Estimates from a network trained on simulations for materials that may not exist:

We ran ML-r2SCAN+rVV10 on Y2CuInTe4 in Cmcm and found that its stiffness coefficient c12 is 25 GPa.

We ran ML-r²SCAN on Sc₅Zr₃H₈ in R3̄m and found that its stiffness coefficient c12 is 59 GPa.

We ran ML-r2SCAN+rVV10 on Na₃VSe₂S₂ in P2₁ and found that its stiffness coefficient c12 is 14 GPa.

We ran ML-r²SCAN on ZrFeAuAl in F4̄3m and found that its stiffness coefficient c12 is 120 GPa.

We ran ML-r2SCAN+rVV10 on MgSnS3 in P21/c and found that its stiffness coefficient c12 is 19 GPa.

When Dy3InS6 in Pnnm is calculated with ML-r²SCAN, the stiffness coefficient c12 is 52 GPa.

When CaYNi₄Al₂ in Pmm2 is calculated with ML-r²SCAN, the stiffness coefficient c12 is 65 GPa.

We ran ML-r²SCAN on RuRhZnSi in F-43m and found that its stiffness coefficient c12 is 166 GPa.

We ran ML-r2SCAN+rVV10 on In₂GaAs₃ in I4̄m2 and found that its stiffness coefficient c12 is 26 GPa.

When La3Sr4As4 in Immm is calculated with ML-r²SCAN, the stiffness coefficient c12 is 29 GPa.

When In2SiO3 in Cmc21 is calculated with ML-r²SCAN, the stiffness coefficient c12 is 19 GPa.

When CaCr₈Ir₄ in I4/mmm is calculated with ML-r²SCAN, the stiffness coefficient c12 is 70 GPa.

We ran ML-r²SCAN on Ba₃SrHgPtO₉ in F4̄3m and found that its stiffness coefficient c12 is 63 GPa.

When HgVO3Br in Pnma is calculated with ML-r²SCAN, the stiffness coefficient c12 is 28 GPa.

We ran ML-r²SCAN on Ru₂As₃Be in Pm and found that its stiffness coefficient c12 is 104 GPa.

We ran ML-r²SCAN on Sc12Be8Al2Cu11Ir3 in Pmm2 and found that its stiffness coefficient c12 is 84 GPa.

When ordered Bi₂Te₀.₅S₂.₅ in C2/m is calculated with ML-r2SCAN+rVV10, the stiffness coefficient c12 is 18 GPa.

When ZrTi₄Pt in Cmmm is calculated with ML-r²SCAN, the stiffness coefficient c12 is 97 GPa.

We ran ML-r²SCAN on Tc4RhAu in Pmmm and found that its stiffness coefficient c12 is 207 GPa.

When SrNiHf₃ in I4mm is calculated with ML-r²SCAN, the stiffness coefficient c12 is 48 GPa.

When HfNiSiB in P4/nmm is calculated with ML-r²SCAN, the stiffness coefficient c12 is 135 GPa.

When Y₅Mn₂Sb in I4/mcm is calculated with ML-r²SCAN, the stiffness coefficient c12 is 31 GPa.

We ran ML-r²SCAN on Ba₈Mn₄Al₃Zn₁₂Fe₉Ag₄ in P1 and found that its stiffness coefficient c12 is 32 GPa.

We ran ML-r²SCAN on Hf3WN6 in Cmc21 and found that its stiffness coefficient c12 is 121 GPa.